Machine-learning estimates for materials that may not exist (not first-principles results).

We ran ML-DFT (r2SCAN) on orthorhombic Ca₂IrPd₃Ga₄ (Fmm2, orthorhombic) and found that its estimated energy band gap is 0.00 eV. When orthorhombic Mg₂CdZnSe₄ (Pccn, orthorhombic) is calculated with ML-r2SCAN+rVV10, the estimated energy band gap is 2.35 eV. We ran ML-r2SCAN+U on orthorhombic LaCd₃CoMgO₇ (Pmm2, orthorhombic) and found that its estimated energy band gap is 1.11 eV. We ran ML-DFT (r2SCAN) on triclinic Ba₂TeSeO₈ (P1̄, triclinic) and found that its estimated energy band gap is 3.30 eV. We ran ML-DFT (r2SCAN) on monoclinic Sc₄GeSe₃ (Cm, monoclinic) and found that its estimated energy band gap is 0.00 eV. When orthorhombic Sc₂Se₂S (Fddd, orthorhombic) is calculated with ML-DFT (r2SCAN), the estimated energy band gap is 1.01 eV. When tetragonal Ni₅MnSi (P4/mmm, tetragonal) is calculated with ML-DFT (r2SCAN), the estimated energy band gap is 0.00 eV. We ran ML-DFT (r2SCAN) on hexagonal NaMgPt₆In₂B₂ (P6/mmm, hexagonal) and found that its estimated energy band gap is 0.00 eV. We ran ML-DFT (r2SCAN) on tetragonal SrPtZnAs₂ (P4/nmm, tetragonal) and found that its estimated energy band gap is 0.00 eV. When trigonal AcErO₃ (P3m1, trigonal) is calculated with ML-DFT (r2SCAN) (remark: 4f levels left out), the estimated energy band gap is 4.26 eV. We ran ML-DFT (r2SCAN) on tetragonal U₂Ir₂In (P4/mbm, tetragonal) and found that its estimated energy band gap is 0.00 eV. We ran ML-DFT (r2SCAN) on orthorhombic lanthanum sulfide bromide (Pbca, orthorhombic) and found that its estimated energy band gap is 3.07 eV.